Cu15Ge4 [I-43d] by ML-DFT (r2SCAN) → vibrational free energy (50 K) 28 meV/atom
Pt₂ZnK₂O₆ [C2/m] by ML-DFT (r2SCAN) → vibrational free energy (50 K) 61 meV/atom
Cr₂GaRbO₈ [C2/m] by ML-DFT (r2SCAN) → vibrational free energy (50 K) 74 meV/atom
RhPdGaLu [Pbam] by ML-DFT (r2SCAN) → vibrational free energy (50 K) 23 meV/atom
TiZr₂S₆ [C2/m] by ML-r²SCAN+rVV10 → vibrational free energy (50 K) 41 meV/atom
PbSn₃S₇ [I-4] by ML-r²SCAN+rVV10 → vibrational free energy (50 K) 34 meV/atom
Au₂CaO₄ [I4₁/a] by ML-DFT (r2SCAN) → vibrational free energy (50 K) 63 meV/atom
Lu₄CaBaS₄O₄ [Fddd] by ML-DFT (r2SCAN) → vibrational free energy (50 K) 44 meV/atom
SnRbGeSiP₃ [I4/m] by ML-r²SCAN+rVV10 → vibrational free energy (50 K) 39 meV/atom
HfNiLaN [Fmm2] by ML-DFT (r2SCAN) → vibrational free energy (50 K) 38 meV/atom
Ni₃Nb₁₈Sr₆O₁₄ [P2₁/m] by ML-DFT (r2SCAN) → vibrational free energy (50 K) 47 meV/atom
BaBi2F12 [P-1] by ML-r²SCAN+rVV10 → vibrational free energy (50 K) 47 meV/atom
OsMgSr₃O₆ [R-3c] by ML-DFT (r2SCAN) → vibrational free energy (50 K) 55 meV/atom
Sr2SiTe2O2 [P21/m] by ML-r²SCAN+rVV10 → vibrational free energy (50 K) 44 meV/atom
BiPO₄ [Pmn2₁] by ML-DFT (r2SCAN) → vibrational free energy (50 K) 82 meV/atom
Mn₂MgSe₃ [P6₃/mcm] by ML-DFT (r2SCAN) → vibrational free energy (50 K) 26 meV/atom